Surrogate-model predictions

Crystal; Case; Theory; Remark; Result
α-Al2O3; W on Al's site next to Zr on Al's site; ML-estimated HSE06; shallow levels aren't counted; thermodynamic charge transition level (0/-1) from the valence band 6.29 eV
monoclinic HfO2; nearest-neighbour pair of B on the Hf sublattice and an interstitial N atom; estimated HSE06; -; binding energy (positive if they attract) (B_Hf(+1) + N_i(+3) → B_Hf–N_i(+4)) 3.05 eV
β-Ga2O3; Be_i-Mn_i complex; ML-estimated HSE06; shallow levels aren't counted; thermodynamic charge transition level (+5/+4) from the valence band 1.03 eV
3C-SiC; one C atom in place of a host Si atom as a nearest neighbour of substitutional Te on the Si site; ML-HSE06; -; complex binding energy for total charge 0 0.39 eV